# Neural-network predictions for possibly hypothetical materials (not calculations)

Cs2LaBiSe4 (P2/m, no. 10) by ML-hybrid DFT (HSE06) => predicted band gap 2.30 eV